# Neural-network predictions for materials that may not exist (not simulated directly)

With ML-r²SCAN, we obtain for YZn2Al4 in Cmmm an elastic tensor component C33 of 139 GPa. Calculations on Ca2Tb2AlCuPt3 in P312 with ML-r²SCAN yield an elastic tensor component C33 of 110 GPa. With ML-r²SCAN, we obtain for BaMgIn in P4/nmm an elastic tensor component C33 of 35 GPa. With ML-r²SCAN, we obtain for Cs2CaZrTe4 in P-1 an elastic tensor component C33 of 31 GPa. With ML-r²SCAN, we obtain for La2NiGe3Al2 in P3m1 an elastic tensor component C33 of 142 GPa. With ML-r²SCAN, we obtain for Ca2Au3 in Cmcm an elastic tensor component C33 of 93 GPa. With ML-r²SCAN, we obtain for Gd3Zn11 in Immm an elastic tensor component C33 of 134 GPa. With ML-r2SCAN+rVV10 and r2SCAN, we obtain for HgZnSe2 in P21 an elastic tensor component C33 of 76 GPa.